Task: estimate the ML-r²SCAN+U result for a (001)-oriented surface of monoclinic stannous metaphosphate (SnP2O6) (#12).
Answer: ionization potential (IP) 6.4 eV

Q: What does ML-r²SCAN+D4 give for a (001)-oriented surface of monoclinic CuTe2I (#14)?
A: The ionization potential (IP) is 5.3 eV.

Q: What does ML-r²SCAN give for a (100)-oriented surface of tetragonal magnesium thallium aluminum telluride (MgTlAlTe4) (#82)?
A: The ionization potential (IP) is 5.6 eV.

Task: estimate the ML-r²SCAN+rVV10 result for a (100)-oriented surface of sodium metaphosphate-I.
Answer: ionization potential (IP) 6.8 eV

Task: estimate the ML-r²SCAN result for a (111)-oriented surface of cubic lithium tantalum ruthenium silicide (LiTaRuSi) (#216).
Answer: ionization potential (IP) 3.4 eV

Task: estimate the ML-r²SCAN result for a (11-20)-oriented surface of rhombohedral potassium niobium sulfide (KNbS2) (#160).
Answer: ionization potential (IP) 2.8 eV

Q: What does ML-r²SCAN give for a (111)-oriented surface of monoclinic scandium tantalum oxide (Sc5Ta3O15) (#15)?
A: The ionization potential (IP) is 7.0 eV.

Q: What does ML-r²SCAN give for a (100)-oriented surface of orthorhombic lutetium bismuth chloride (LuBiCl6) (#38)?
A: The ionization potential (IP) is 8.1 eV.

Q: What does ML-r²SCAN give for a (100)-oriented surface of tetragonal lithium copper tantalum telluride (Li2CuTaTe4) (#111)?
A: The ionization potential (IP) is 4.4 eV.

Q: What does ML-r²SCAN give for a (100)-oriented surface of monoclinic PbSrNaSiO4F (#14)?
A: The ionization potential (IP) is 5.8 eV.

Task: estimate the ML-r²SCAN+U result for a (2-1-13)-oriented surface of rhombohedral Nb2MgLa3Ba3O13 (#146).
Answer: ionization potential (IP) 2.7 eV